Properties predicted by machine learning for materials that may not exist (not first-principles results):

| crystal | space group | functional | estimated bandgap energy [eV] |
|---|---|---|---|
| LiI (lithium iodide) | Cmcm | ML-HSE06+D3 | 5.26 |
| Na4SeF2 | Fdd2 | ML-GW (G₀W₀@HSE06) | 4.77 |
| NaYMgWN4 | Pmm2 | ML-DD-r2SCANH with spin-orbit coupling | 3.89 |
| Al2 Ga14 Mg2 O33 Sr7 | Ama2 | ML-hybrid DFT (HSE06) | 4.77 |
| NiTh4S3 (nickel thorium sulfide) | I4/mmm | ML-hybrid DFT (HSE06) | 0.00 |
| intermetallic TiW2Fe | Fm-3m | ML-hybrid DFT (HSE06) | 0.00 |
| Cl1 F3 Fr2 Zn1 | I4/mmm | ML-hybrid DFT (HSE06) | 5.66 |
| Cs1 O6 Sb1 Sc2 | R-3 | ML-hybrid DFT (HSE06) | 5.40 |
| NbNi2Te2 (niobium nickel telluride) | Pnma | ML-hybrid DFT (HSE06) | 0.00 |
| Li3Ca3ScBi2S9 | P21/m | ML-hybrid DFT (HSE06) | 2.39 |
| Ca1 Ge3 O13 Y4 | P63 | ML-hybrid DFT (HSE06) | 5.64 |
| Al3 Ba3 Nb1 O14 Si2 | P321 | ML-GW (G₀W₀@HSE06) | 6.98 |
| SnGeRh2F14 | Pnna | ML-G0W0 with spin-orbit coupling | 4.70 |
| Ge1 Na2 Te3 | P21/c | ML-DD-r2SCANH with spin-orbit coupling | 1.62 |
| Bi5GaS9 | P-1 | ML-hybrid DFT (HSE06) | 1.93 |
| Na6MgBr8 (sodium magnesium bromide) | R3m | ML-hybrid DFT (HSE06) | 5.19 |